Machine-learning estimates, not calculations

ZrO2(110) (Fm-3m) covered by ThN(100) (Fm-3m) was studied in surrogate r²SCAN+rVV10 (remark: this method failed a lab check: work of separation), where its interface separation energy equals 1.7 J m⁻².
Pnnm OsP2(101) on P4mm BaTiO3(100) was studied in surrogate r²SCAN+rVV10, where its interface separation energy equals 1.7 J m⁻².
BiOBr(001) (P4/nmm) covered by NdSe2(100) (P2_1/c) was studied in surrogate r²SCAN+rVV10, where its interface separation energy equals 0.3 J m⁻².
SnSe(100) (Pnma) covered by Ru(0001) (P6_3/mmc) was studied in surrogate r²SCAN+rVV10 (remark: this method failed a lab check: work of separation), where its interface separation energy equals 1.8 J m⁻².
Within surrogate r²SCAN+rVV10, Ir(001) on a MnP-type PdSi(111) substrate (remark: this method has passed no lab check, and failed one on pairs that react) is found to have a work of interfacial separation per unit area of 4.7 J m⁻².
Sc(0001) on TiAl-ended Ti3AlC(111) (antiperovskite structure) was studied in surrogate r²SCAN+rVV10 (remark: this method has passed no lab check, and failed one on pairs that react), where its work of interfacial separation per unit area equals 3.3 J m⁻².
Au(111) (Fm-3m) covered by Fe3Al2Si4(010) (Cmcm) was studied in surrogate r²SCAN+rVV10, where its interface separation energy equals 3 J m⁻².
CuInTe2(001) (I-42d) covered by TiAlN2(001) (P4/mmm) [rock salt (100)] was studied in surrogate r²SCAN+rVV10 (remark: this method failed a lab check: work of separation), where its interface separation energy equals 1.3 J m⁻².